Surrogate-model predictions

HfO2 in Pca21, N at an O site beside Be substituting for Hf by estimated HSE06 => association energy for Be_Hf(-1) + N_O(+3) → Be_Hf–N_O(+2) 3.89 eV